Estimated by a model fitted to DFT

Crystal, Method, Remark, Work per unit area to separate the interface into two free surfaces [J/m^2]
P42/mnm IrO2(110) on I4/mmm WSi2(001), ML-predicted r2SCAN+rVV10, -, 4.21
hexagonal La(0001) on top of cubic antiperovskite K3OI(100), ML-predicted r2SCAN+rVV10, this method failed a lab check: work of separation, 1.32
Pnma NiGe(101) on I-42d CuInS2(101), ML-predicted r2SCAN+rVV10, this method failed a lab check: work of separation, 1.37
α-Tl(0001) on top of cubic ScAl3(100), ML-predicted r2SCAN+rVV10, -, 1.28
orthorhombic Fe3C(010) on top of MgCu2-type YPt2(111), ML-predicted r2SCAN+rVV10, -, 3.85
P213 FeSi(100) on I-42m Cu2CdSiTe4(001), ML-predicted r2SCAN+rVV10, -, 1.79
tetragonal ZrSiSe(001) on top of hexagonal Ru(10-10), ML-predicted r2SCAN+rVV10, -, 1.91
Pm-3n Mo3Ga(110) on P42/nmc Nb4O5(100), ML-predicted r2SCAN+rVV10, -, 4.01